{"formula": "ScAlO₃(100) (Pnma) covered by Cu₂SiSe₃(010) (Cc)", "xc": "ML-r²SCAN+rVV10 with HSE06 band edges", "ΔE_v (film relative to the substrate) [eV]": 3.8}
{"formula": "BaGeHgTe₄", "sg": "I4̄2m, tetragonal", "xc": "ML-DFT (r2SCAN)", "electron effective mass m* [m_e]": 0.3}
{"formula": "1L BiOI supported on AuAl₂(111)", "xc": "ML-r²SCAN+rVV10", "W_ad (unrelaxed) [J m-2]": 0.3}
{"formula": "F₅O₁₃Sr₆TcV₃", "sg": "Pbcm, orthorhombic", "xc": "ML-hybrid DFT (HSE06)", "electronic dielectric constant": 3.6}